According to ML-r²SCAN, a Vac_V^0 center in V3Po in I-42m (V-rich limit) has an E_form of 0.87 eV.

According to ML-r²SCAN+rVV10, NaScP2S6 in Fdd2 has a heat of formation of -1.01 eV/atom.

According to ML-HSE, Na5Hg2In5(MoO4)12 in P2/m has a predicted band-gap energy of 4.14 eV.

According to ML-r²SCAN, Mn3Fe3Si17Ag3 in Pm-3m has an intraband plasma frequency of 1.88 eV.

According to an ML model of a learned potential, amorphous Ge34As15Si10Se41 has a density (d) of 4.33 g/cm³.

At the ML-RPBE level, a (001)-oriented surface of Rb4Mo4Pt4Ge3SiAs4 in P4mm shows a H adsorption energy (RPBE) of 0.22 eV.

According to ML-r²SCAN+rVV10 with HSE06 band edges, the Cu(111) (Fm-3m)/BaWO4(001) (I41/a) interface (remark: this method failed a lab check) has a barrier height Φ_Bn of 1.80 eV.

According to ML-r²SCAN+U, Ba2NiF6 in I4/mmm has an electron band mass of 7.6 mₑ.

According to ML-r²SCAN+rVV10, the AgTe2Br homobilayer (remark: this method failed a lab check) has a work of separation W_sep of 0.343 J m-2.

At the ML-GGA-PBEsol level, AgCrTe2 in P-3m1 shows an electrical resistivity at 300 K of 66 μΩ cm.

At the ML-r²SCAN level, Ca2Pt3O8 in R-3m shows a hole effective mass m_p* of 2.55 mₑ.

At the ML-r²SCAN level, an Er2Pt/Si(111) Schottky junction shows an interface energy per unit area of -0.01 J m-2.

At the ML-r²SCAN level, the Cu host with Sb solute at T = 400 K shows a grain boundary segregation free energy of -0.75 eV.

At the ML-r²SCAN+rVV10 level, Hf3SnS8 in P-3m1 shows a shear modulus of 22.5 GPa.

At the ML-r²SCAN with HSE06 band edges level, F on S's site in Cu2InAlS4 in I-42m (remark: further charges may be stable) shows a (1+/0) thermodynamic transition level above the valence band edge of 1.13 eV.

At the ML-r²SCAN+rVV10 with HSE06 band edges level, the SrHCl(001) (P4/nmm)/BaZrO3(110) (Pm-3m) heterointerface shows a valence band discontinuity ΔE_v (positive if higher in SrHCl) of 0.58 eV.

According to ML-r²SCAN, the (130) surface of Ca2TmInSe5 in Cmc21 (remark: 4f levels left out) has an ionization potential of 5.36 eV.

At the ML-r²SCAN level, a-Te15.7Ta15.1O69.2 (remark: a learned potential made the glass) shows a static relative permittivity of 21.3.

According to ML-r²SCAN, Cu in dilute solid solution in Zr (zirconium) in P6/mmm has a heat of solution ΔH_sol from the pure element of 0.56 eV.

At the ML-r²SCAN level, a (0001)-oriented surface of TiVO3 in R-3 shows an ionization potential of 3.21 eV.

At the ML-r²SCAN level, ZrGaCo3B5 in P-4m2 shows a predicted band-gap energy of 0.00 eV.

According to ML-r²SCAN+rVV10, VSe2S6 in P1 (temp. 300 K) has a lattice thermal conductivity without isotope scattering of 2.50 W/m-K.

According to ML-HSE, a (11-20)-oriented surface of Sr2AlGa3Sn2Te2O18 in R3m (from the bulk band edges) has an ionization potential of 8.48 eV.

According to ML-r²SCAN+rVV10, TiLiTe4 in P2/m has a heat of formation of -0.66 eV/atom.